Crystal, Symmetry, Case, Theory, κ_lat without phonon-isotope scattering [W/(m·K)]
magnesium orthogermanate, #8, T = 300 K, ML-DFT-r2SCAN, 14
La3In5O12, #230, T = 300 K, ML-r2SCAN+U, 4
Sr2BeFe4BO10, P1, at 300 K, ML-r2SCAN+U, 2.4
Cs2MnTl6Cd2Te7, #14, T = 300 K, ML-r2SCAN+rVV10, 0.24